Throughout this document, values are a machine-learned model's estimates of what the named functional would produce, not calculations or measurements. Some random noise has been added.

The surrogate r2SCAN dopant segregation energy for interstitial Na at the plane of contact between Ca5Ge3 and Si(001) (remark: an idealized interface) is -1.0 eV.
The surrogate r2SCAN result for the minimum segregation energy (interface minus semiconductor interior, at the most favourable site) of a single Zn atom replacing Si in the interfacial region of PdGa5 (relaxed from COD 1522867)/Si(110) (remark: an idealized interface) is about -1.9 eV.
The value we adopt for the surrogate r2SCAN bulk-to-interface transfer energy (dopant energy at the best interface site minus that in the semiconductor) of a single C atom replacing Si at the plane of contact between Al and Si(111) (remark: an idealized interface) is -0.7 eV.
The dopant segregation energy (best interface site relative to the semiconductor interior, negative if the interface is preferred) obtained with surrogate r2SCAN for the Pt5Ga3/Si(001) heterointerface hosting Cr at an interstitial site (remark: an idealized interface) is -1.7 eV.
Using surrogate r2SCAN, we find that the dopant segregation energy for a single Ta interstitial at the interface that Si3Ge(001) forms with amorphous Ta0.8B0.2O2.3 (remark: an idealized interface; a learned potential made the glass) is -0.4 eV.
For the interfacial segregation energy (energy at the preferred interface site, taking the semiconductor interior as zero) for the Cu interstitial at the Ti3Rh5/Si(111) interface (remark: an idealized interface), the surrogate r2SCAN value is -1.4 eV.
Using surrogate r2SCAN, we find that the segregation energy (best interface site versus semiconductor bulk, negative values favour pile-up) for interstitial B at the buried interface of Tm-covered SiGe(110) (remark: an idealized interface) is -2.4 eV.
Property: best-site segregation energy (interface minus semiconductor interior); system: Mg on a host lattice site sitting between the Rh2Ge film and the Si(001) surface (remark: an idealized interface); surrogate r2SCAN value: about -2.7 eV.
Surrogate r2SCAN puts the segregation energy per dopant atom for interstitial N in the interfacial region of amorphous Hf0.7Al0.3O1.59N0.18/SiGe(001) (remark: an idealized interface; a learned potential made the glass) at -1.49 eV.
Here the dopant segregation energy (positive if the dopant prefers the semiconductor interior to every interface site) for the Ag_i defect at the buried interface of HfGe2-covered Si(110) (remark: an idealized interface) is given by surrogate r2SCAN as -1.9 eV.
With exchange and correlation described by surrogate r2SCAN, the interfacial segregation energy (energy at the preferred interface site, taking the semiconductor interior as zero) for an interface between ScNiGa2 and Si(001) containing an extra Cl atom between lattice sites (remark: an idealized interface) is -4.0 eV.
The segregation energy (final minus initial energy as the dopant leaves the semiconductor interior for the best interface site) that surrogate r2SCAN assigns to interstitial C placed at the amorphous Zr0.7La0.3O1.85-on-Si(001) interface (remark: an idealized interface; a learned potential made the glass) is -0.8 eV.
Here the interfacial segregation energy (energy at the preferred interface site, taking the semiconductor interior as zero) for the Se-on-Si substitution at the Sc3Si5/SiGe(110) interface (remark: an idealized interface) is given by surrogate r2SCAN as about -3.4 eV.
Checked the surrogate r2SCAN segregation energy (minimum dopant energy over interface sites minus its energy within the semiconductor) for one F atom in an interstitial position at the interface of HfN (rock salt) on Si(111) (remark: an idealized interface) and got -2.7 eV.
With exchange and correlation described by surrogate r2SCAN, the interface segregation energy (referenced to the dopant inside the semiconductor, negative if the best interface site attracts it) for a single Sn atom replacing Si at the boundary between Si(001) and a film of Gd (remark: an idealized interface) is 0.03 eV.
Note that the surrogate r2SCAN interfacial segregation energy (energy at the preferred interface site, taking the semiconductor interior as zero) for Te substituting for Si at the Gd/Si(001) interface (remark: an idealized interface) is -3.5 eV.
